Machine-learning estimates, not calculations

Calculations on P migration by the vacancy mechanism in Y2O3 in Ia-3 (bixbyite, on O's site, paired with a vacancy of O, charge +1) with ML-predicted r²SCAN yield a migration barrier of 2.01 eV.

With ML-predicted HSE06, we obtain for copper interstitial migration in bixbyite Sc2O3 (charge state +2) a migration barrier of 1.31 eV.

With ML-r²SCAN, we obtain for migration of the Ag_Pt–Vac_Pt pair in fcc Pt a migration barrier of 1.48 eV.

Calculations on tungsten interstitial migration in zincblende AlAs (charge state +3) with ML-estimated HSE06 yield a migration barrier of 1.87 eV.

With ML-predicted r²SCAN, we obtain for tungsten interstitial migration in orthorhombic Si2N2O (charge state 0) a migration barrier of 0.89 eV.

Calculations on As migration by the interstitial mechanism in ZnS in F-43m (zinc-blende, charge -1) with ML-predicted r²SCAN yield a migration barrier of 0.75 eV.

Calculations on palladium interstitial migration in tetragonal SnO (charge state 0) with estimated r²SCAN yield a migration barrier of 0.74 eV.

Calculations on Au migration by the interstitial mechanism in GaP in F-43m (zinc-blende, charge +1) with surrogate HSE06 yield a migration barrier of 0.5 eV.